Formula & Symmetry & Case & Method & Remark & Result \\
\hline
Al0.125Ga0.875As/In0.9375Al0.0625P on GaAs(001) & - & - & ML-HSE06 + SOC & this method failed a lab check & hole barrier from the first layer into the second 0.27 eV \\
CaAg$_{3}$Al$_{5}$(0 1 0) surface & Cmcm & - & ML-PBEsol & - & work function 4.11 eV \\
Ca2CdSe3 & Pnma & - & ML-r2SCAN+rVV10 & - & electron effective mass 0.31 electron masses \\
Si2GeTe2Se4 & P4mm & - & ML-G0W0 with spin-orbit coupling & - & predicted band gap 1.62 eV \\
HfNb$_{2}$C$_{2}$ & R$\bar{3}$m & - & ML-LDA & - & bulk modulus 254 GPa \\
Hf$_{6}$Ni$_{2}$Pd$_{3}$Se$_{14}$ & P$\bar{3}$1c & - & ML-r2SCAN+rVV10 & - & formation energy -1.10 eV per atom \\
ErTaCrO$_{6}$F$_{2}$ & C2/c & - & ML-HSE06 & 4f levels left out & predicted band gap 4.11 eV \\
Li$_{2}$In$_{2}$Te$_{3}$Se & C2 & - & ML-r2SCAN+rVV10 & - & electron effective mass 0.253 electron masses \\
Cs$_{2}$Ca$_{2}$In$_{3}$AgBr$_{16}$ & I$\bar{4}$ & - & ML-r2SCAN+rVV10 & - & predicted band gap 2.85 eV \\
RuTe$_{2}$ & Pnnm & Ru–Te antisite pair, charge: 0 & ML-r²SCAN & - & energy to exchange two nearby atoms 5.25 eV \\
MgPt$_{5}$Au$_{2}$ & Fmmm & - & ML-r²SCAN & - & formation energy -0.27 eV per atom \\
La$_{3}$Ho$_{4}$Th$_{2}$Al$_{15}$Fe$_{3}$ & Cmcm & - & ML-r²SCAN & - & bulk modulus 78 GPa \\
interface of GaAs$_{1-x}$Sb$_{x}$ (x = 0.1875) with AlAs$_{1-x}$Sb$_{x}$ (x = 0.75), (001) orientation, at the in-plane lattice constant of GaAs & - & - & ML-HSE06 + SOC & this method failed a lab check & electron barrier from the first layer into the second -0.01 eV \\
Sr2Al5V14Mo & P1 & - & ML-r²SCAN & - & shear modulus 44.7 GPa \\
KCd$_{2}$Ir$_{2}$(1 0 1) surface & P4/nmm & - & ML-r2SCAN+rVV10 & - & surface energy 0.76 J/m² \\
MgNi$_{3}$S$_{4}$ & R$\bar{3}$m & - & ML-r2SCAN and r2SCAN+rVV10 & - & electronic permittivity 11.8 \\
TiH$_{2}$–GaAs(110) interface & - & - & ML-r2SCAN with HSE06 band edges & this method failed a lab check & electron barrier 0.43 eV \\
La$_{7}$EuLu$_{24}$O$_{48}$ & R$\bar{3}$ & - & ML-r²SCAN & - & electronic permittivity by r2SCAN 4.00 \\
Nb3B2S & P63/mmc & (10-10) surface & ML-r²SCAN & - & surface energy 2.18 J/m² \\
SrAg2SnSe3O & P-1 & - & ML-r2SCAN+rVV10 & - & electron effective mass 0.206 electron masses \\
Bi$_{2}$MgO$_{6}$ & Pbcn & - & ML-r²SCAN & - & bulk modulus 130 GPa \\
Gd4Ga2O9 & P21/c & - & ML-r²SCAN & - & bulk modulus 128 GPa \\
amorphous W67B33 oxynitride with 64% N & - & - & ML-r2SCAN with HSE06's shift & a learned potential made the glass; this method failed a lab check & predicted Tauc gap 2.89 eV \\
interface of β-AlIn$_{x}$Ga$_{1-x}$O$_{3}$ (x = 0.5) with β-Al$_{1.5}$In$_{0.25}$Ga$_{0.25}$O$_{3}$, (010) orientation, at the in-plane lattice constant of β-Al$_{1.25}$In$_{0.25}$Ga$_{0.5}$O$_{3}$ & - & - & an ML model of a dielectric-dependent hybrid + SOC & this method failed a lab check & electron barrier from the first layer into the second 1.02 eV \\